Estimated by a model fitted to DFT

Calculations on a nearest-neighbor pair of interstitial F and Mg on the Ge site in quartz-type GeO2 with ML-HSE06 yield a stabilization energy of the pair in Mg_Ge(-1) + F_i(-1) → Mg_Ge–F_i(-2) of 0.28 eV. With estimated HSE06, we obtain for a vacant P site beside substitutional C on the P sublattice in cubic GaP a binding energy at E_F = mid-gap of 0.56 eV.